Machine-learning estimates, not calculations

According to surrogate HSE06, the Re–vacancy pair moving on the Cd sublattice in zincblende cadmium telluride (1- charge state) has a migration barrier of 1.73 eV.
At the ML-r²SCAN level, S migration by the interstitial mechanism in AlAs (space group F-43m) (zinc-blende, charge -2) shows a migration barrier of 1.32 eV.
According to ML-r²SCAN, Ta hopping between interstitial positions in cuprite dicopper oxide (5+ charge state) has a migration barrier of 1.29 eV.
At the estimated r²SCAN level, the Zr–vacancy pair moving on the Si sublattice in 4H-silicon carbide (2+ charge state) shows a migration barrier of 5.45 eV.
According to ML-estimated r²SCAN, C migration by the vacancy mechanism in TiN (space group Fm-3m) (rock-salt, on Ti's site, paired with a vacancy of Ti) has a migration barrier of 3.62 eV.
At the ML-r²SCAN level, Au hopping between interstitial positions in bulk 2H-tungsten diselenide (1- charge state) shows a migration barrier of 1.26 eV.
At the estimated r²SCAN level, Ni migration by the interstitial mechanism in Si (space group Fd-3m) (diamond-cubic, charge +2) shows a migration barrier of 0.56 eV.
According to ML-r²SCAN, Cr migration by the interstitial mechanism in In2O3 (space group Ia-3) (bixbyite, charge +2) has a migration barrier of 1.23 eV.